{"formula": "MgAl₂C₂", "sg": "P3̄m1, no. 164", "case": "Mg monovacancy, in the growth that favours it most", "xc": "ML-r2SCAN with HSE06 band edges", "remark": "further charges may be stable", "formation energy with Fermi level in mid gap [eV]": 1.67}
{"formula": "Zr3(P2S6)2S2", "sg": "C2/m", "case": "(010) surface", "xc": "ML-r2SCAN+rVV10", "surface energy [J/m2]": 0.25}
{"formula": "amorphous Zn84Sb16 oxide", "xc": "ML-r2SCAN+rVV10", "remark": "a learned potential made the glass", "formation energy [eV/atom]": -1.58}
{"formula": "amorphous Ge31Si17Sb5Te28Se19", "xc": "ML-r2SCAN+D3", "remark": "a learned potential made the glass", "formation energy [eV/atom]": 0.00}
{"formula": "RbKPdH₂", "sg": "I4mm, no. 107", "xc": "ML-r2SCAN", "bulk modulus [GPa]": 16.8}
{"formula": "CaBi₂F₁₂", "sg": "P1̄, no. 2", "xc": "ML-r2SCAN+rVV10", "shear modulus [GPa]": 11.2}
{"formula": "YVO₄ (yttrium orthovanadate)", "sg": "Cmcm, no. 63", "case": "F-for-O substitution, in the growth that favours it most", "xc": "ML-r2SCAN with HSE06 band edges", "remark": "further charges may be stable", "formation energy with Fermi level in mid gap [eV]": 0.16}
{"formula": "K₂SeBr₆ (potassium hexabromoselenate)", "sg": "Fm3̄m, no. 225", "xc": "ML-HSE06", "electronic permittivity": 4.39}
{"formula": "CaFe3Zr4O12", "sg": "P-421m", "xc": "ML-r2SCAN+U", "bulk modulus [GPa]": 183}
{"formula": "Ag₂CdGeTe₂S₂", "sg": "R3̄, no. 148", "case": "Cd monovacancy, in the growth that favours it most", "xc": "ML-r2SCAN+rVV10 with HSE06 band edges", "remark": "further charges may be stable", "formation energy with Fermi level in mid gap [eV]": 0.81}
{"formula": "Fe₆₄W₁₆Hf₁₄Y₆ amorphous alloy", "xc": "ML-r2SCAN", "remark": "a learned potential made the glass", "density [g/cm³]": 10.75}
{"formula": "ordered Y₂Te₂.₂₅Se₀.₇₅(111)", "sg": "P4₂/n, no. 86", "case": "from the bulk band edges", "xc": "ML-r2SCAN", "ionization potential [eV]": 5.10}
{"formula": "Ba₂Al₂Te₅(112̄6)", "sg": "P3̄, no. 147", "xc": "ML-r2SCAN", "surface energy [J/m2]": 0.29}
{"formula": "Y₂Rh₄InSi₃", "sg": "P4̄m2, no. 115", "xc": "ML-r2SCAN", "shear modulus [GPa]": 43.0}
{"formula": "C₁₀H₁₆I₂N₄", "sg": "C2/c, no. 15", "xc": "ML-r2SCAN+rVV10", "hole mass [m_e]": 4.6}
{"formula": "BaNi₂", "sg": "Fd3̄m, no. 227", "xc": "ML-r2SCAN, quasi-harmonic to first order", "mean linear thermal expansion at 300 K by r2SCAN [10⁻⁶/K]": 18.2}
{"formula": "a-Al₂O₃–SiO₂–Y₂O₃ (34.5 mol% Al₂O₃, 59.2 mol% SiO₂, 6.3 mol% Y₂O₃)", "xc": "ML-HSE06", "remark": "a learned potential made the glass", "predicted gap with tail states [eV]": 5.65}
{"formula": "KAsTe(101̄4)", "sg": "R3̄m, no. 166", "xc": "ML-r2SCAN+rVV10", "ionization potential [eV]": 4.17}
{"formula": "CeAuRh", "sg": "P3̄m1, no. 164", "xc": "ML-r2SCAN+rVV10", "formation energy [eV/atom]": -0.70}
{"formula": "amorphous Ge28Sb13Se38Ga21", "xc": "ML-r2SCAN+D3", "remark": "a learned potential made the glass", "predicted gap without tail states [eV]": 1.41}
{"formula": "Ti2Ga", "sg": "Pnma", "xc": "ML-r2SCAN", "shear modulus [GPa]": 63}
{"formula": "Ca₂GeN₂", "sg": "P4₂/mbc, no. 135", "xc": "ML-r2SCAN", "formation energy [eV/atom]": -0.93}
{"formula": "MgLa₂O₆", "sg": "Cccm, no. 66", "case": "at 300 K", "xc": "ML-r2SCAN", "isotopically pure lattice thermal conductivity [W/(m K)]": 4.1}
{"formula": "SmZn₂Al₂(211)", "sg": "I4/mmm, no. 139", "xc": "ML-r2SCAN", "work function [eV]": 3.92}
{"formula": "a-Si₀.₅₂B₀.₄₈O₀.₁₉N₁.₀₅", "xc": "ML-r2SCAN+rVV10", "remark": "a learned potential made the glass", "density [g/cm³]": 2.67}
{"formula": "Ca5Si3 on 6H-SiC(0001)", "xc": "ML-r2SCAN", "interface energy [J/m²]": 1.60}
{"formula": "Cs2Na2HfO4", "sg": "C2/m", "xc": "ML-HSE06", "predicted band gap [eV]": 4.42}
{"formula": "SnAuAl6", "sg": "P4/mmm", "xc": "ML-r2SCAN", "resistivity at 300 K [μΩ cm]": 8.7}
{"formula": "LiGaTiGeO₆", "sg": "Cm, no. 8", "xc": "ML-PBEsol", "remark": "without LO-TO splitting", "highest zone-center phonon [cm-1]": 784}
{"formula": "TiAl (101)/NiGe (011) (MnP structure)", "xc": "ML-r2SCAN+rVV10", "remark": "this method failed a lab check", "work of separation [J/m²]": 2.87}
{"formula": "TiGa₃/AlGaN₂ (0001)", "xc": "ML-r2SCAN with HSE06 band edges", "remark": "this method failed a lab check", "electron barrier [eV]": 1.55}
{"formula": "CdTe", "sg": "P63/mmc", "case": "Pb on Te's site", "xc": "ML-HSE06", "remark": "further charges may be stable", "transition level above valence band (+1/0) [eV]": 0.49}